# Estimates from a network trained on simulations for real and hypothetical materials

formula  symmetry  case  functional  remark  result
Sr2Ga7Ni  P-4m2  -  ML-DFT (r2SCAN)  -  estimated electronic band gap 0.00 eV
AlZn2NiB3Ir4  Pmmm, orthorhombic  -  ML-DFT (r2SCAN)  -  estimated electronic band gap 0.00 eV
junction between InP0.875As0.125 and Al0.5625In0.4375Sb, (001) orientation, at the in-plane lattice constant of InAs  -  -  ML-HSE06 + spin-orbit coupling  this method failed a lab check  ΔE_v (InAs0.125P0.875 relative to In0.4375Al0.5625Sb) -0.75 eV
Ca6In3Ni8Sn9Ir4  P-4m2  -  ML-DFT (r2SCAN)  -  estimated electronic band gap 0.00 eV
non-crystalline Al0.79Si0.21O1.605  -  -  ML-r2SCAN+rVV10  a learned potential made the glass  E 136 GPa
ordered MgSn0.9375Ge0.0625O3  R3, rhombohedral  -  ML-r2SCAN+U  -  estimated electronic band gap 3.36 eV
(100) CdSmKO3 surface  C2/m, monoclinic  from the bulk band edges  ML-hybrid DFT (HSE06)  4f levels left out  ionization potential 4.34 eV
Ca6Al3RuN8  Cmcm  -  ML-DFT (r2SCAN)  -  effective mass of holes 4.4 m_0